Q: What does ML-r²SCAN give for Ti3Mn4Sn2C (space group Imm2)?
A: The isochoric specific heat at 298 K is 0.37 J/(g K).

Task: estimate the ML-r²SCAN result for Zn4Al6O12Se (space group I-43m).
Answer: isochoric specific heat at 298 K 0.58 J/(g K)